{"compound": "Co3 Ge2 V2", "space_group": "P-4m2", "method": "ML-r2SCAN meta-GGA", "interband part of Im ε(ω) at a photon energy of 1.25 eV": 21.4}
{"compound": "Cu₅₇Fe₃₀Al₁₃ metallic glass", "method": "ML-r2SCAN meta-GGA", "remark": "a learned potential made the glass", "mean nearest-neighbour bond distance [angstrom]": 2.583}
{"compound": "Al1 In1 P2 S8", "space_group": "P222", "method": "ML-r2SCAN meta-GGA", "cohesive energy E_c [eV/atom]": 3.63}
{"compound": "Ag1 Sn1 Zn1", "space_group": "F-43m", "method": "ML-r2SCAN meta-GGA", "reflectivity for light of wavelength 450 nm [%]": 66.1}